Estimates, from a fitted model

For each compound: ML-estimated volume per atom [Å³]; ML-estimated highest phonon frequency ω_max [cm⁻¹]; ML-estimated energy of formation [eV atom⁻¹]; ML-estimated Vickers hardness [HV]
CoEr2KS4 | 22.2, 340, -1.80, 330
GePd3 | 14.40, 230, -0.49, 340
SiTlB5O11F (P1, #1) | 11.00, 1700, -2.53, 748
VNiPr2O8 | 12.75, 810, -2.65, 800
Zn2YbCe | 24.8, 150, -0.35, 160
CaB2N2 | 11.25, 1800, -1.21, 900
Co5Fe4Al12Gd5Si6 | 15.69, 440, -0.58, 800
Hf3Ag4Si6 | 16.60, 380, -0.38, 583
NdCeCl4 | 27.4, 260, -2.47, 160
Cr6PbCl14 (Pn-3) | 23.5, 380, -1.33, 190
Mn20LaV2 | 13.65, 340, -0.08, 759
TbAs3 | 21.5, 240, -0.80, 420
CoV2PbO7 | 13.03, 940, -1.99, 470
ScTe2ClO5 | 16.67, 780, -1.91, 310
Na3SiSb3 | 29.2, 350, -0.35, 160
PdTb2Ge2 | 20.7, 230, -1.01, 504
RbKSnF6 | 16.94, 580, -2.96, 110
Tm3Cd10Co29Si4 | 13.74, 390, -0.15, 678
V4ErRbO12 | 15.16, 1000, -2.66, 508
Fe7O5Cl11 | 19.30, 660, -1.24, 230
Sr3MnH12S2O17 (P63/mmc) | 10.23, 3000, -1.71, 180
Mn3Cu0.25Co0.75N0.88 | 11.54, 590, -0.26, 735
AgSbS1.5Se0.5 | 23.5, 320, -0.24, 90
Rb4ZnSbH11 | 18.48, 1800, -0.24, 140